Estimates, from a fitted model

ML-estimated band gap [electron volts]:
BaO9Si4, 7.1
P4/nmm AgBOSe, 2.6
AsBeK, 1.6
Na4.66Al0.34TeO6, 3.8
Zn0.93Ca0.07O, 3.3
Pm-3m Mn2.25Sr0.75N0.92O0.06Sb, 0.55
Dy2GeSe5, 1.3
CsPS4Sr, 3.9